In place of calculations or measurements, all entries below give a machine-learned model's estimate of what the named method would yield. Some random noise has been added.

Q: What is the estimated r²SCAN segregation energy (final minus initial energy as the dopant leaves the semiconductor interior for the best interface site) for VH2 (relaxed from COD 1538936) on Si(001) with one P atom in place of a host Si atom at the interface (remark: an idealized interface)? A: -1.0 eV.
In estimated HSE, the neutral-interstitial binding energy associated with interstitial Ru added to a cluster of three P substituted next to a vacancy in α-Ge is about 4.2 eV.
In the estimated HSE description of the magnesium-chromium pair (Mg_Ge–Cr_i) in germanium (Ge), the binding energy (positive if they attract) (between neutral defects) is 1.8 eV.
The estimated r²SCAN value of the segregation energy (minimum dopant energy over interface sites minus its energy within the semiconductor) for the Ag_i defect located at the Si(001)/Ni3Ge boundary (remark: an idealized interface) is -1.3 eV.
For the best-site segregation energy (interface minus semiconductor interior) for LaSn3 on Si(001) with As on a host lattice site at the interface (remark: an idealized interface), the estimated r²SCAN value is -1.4 eV.
Here the binding energy for neutral defects (positive = bound) for the P_Ge–B_Si center in zinc-blende SiGe (an ordered alloy) is given by estimated HSE as about 1.0 eV.
Evaluating the segregation energy (dopant energy at the best interface site minus that inside the semiconductor) for one vanadium atom in an interstitial position located at the Si(110)/GdSi2 (ThSi2 type) boundary (remark: an idealized interface) with estimated r²SCAN gives -2.8 eV.
Method: estimated r²SCAN; property: solute segregation energy (energy with the dopant at its preferred interface site less that with it in the semiconductor); structure: an interface between amorphous SrO and SiGe(001) containing the W_i defect (remark: an idealized interface; a learned potential made the glass); value: -0.4 eV.
Q: What is the estimated HSE total complex binding energy (summed formation energies of the neutral constituents minus that of the neutral cluster) for the BeN2V complex in diamond cubic Si (Fd-3m)? A: 6.2 eV.
The estimated HSE trap binding energy (last interstitial only, all species neutral, positive if trapped) for the Pd interstitial held at the dopant-decorated vacancy BeV in Ge is 3.5 eV.
Estimated HSE binding energy (positive = bound) for neutral pair from neutral constituents for an antimony substitutional on germanium complexed with a ruthenium substitutional on silicon in zinc-blende SiGe (ordered alloy structure): about 1.5 eV.
In estimated r²SCAN, the relaxed interfacial work of separation associated with an interface holding Cl impurities at 6.4e14 cm⁻² between CuAu(101) and NaF(001) (remark: not checked against measurements) is about 0.27 J/m².
The entry for interstitial F next to interstitial Pd in monoclinic HfO2 (P21/c) records the estimated HSE binding energy (positive if they attract) (between neutral defects) as 3.42 eV.
Question: For one N atom in place of a host Si atom in the interfacial region of Al/SiGe(001) (remark: an idealized interface), what is the segregation energy in estimated r²SCAN? Answer: about -0.63 eV.
Estimated r²SCAN puts the segregation energy (dopant energy at the best interface site minus that inside the semiconductor) for Zn on the Si sublattice at the interface that Si(001) forms with Pd3B (relaxed from COD 1511295) (remark: an idealized interface) at about -2.41 eV.
Q: What is the estimated HSE pair binding energy (positive means attraction) for neutral pair from neutral constituents for a vacancy of Te next to Sr on Zn's site in ZnTe (F-43m)? A: about 1.2 eV.
Using estimated r²SCAN, we find that the segregation energy (final minus initial energy as the dopant leaves the semiconductor interior for the best interface site) for interstitial Na at the interface between amorphous Al2Si2O7 and Ge(001) (remark: an idealized interface; a learned potential made the glass) is -4.2 eV.
In estimated HSE, the Eb (neutral defects, positive = bound) associated with a complex of a niobium substitutional on silicon and a nickel substitutional on germanium in zinc-blende Si0.5Ge0.5 (an ordered alloy) is 2.5 eV.
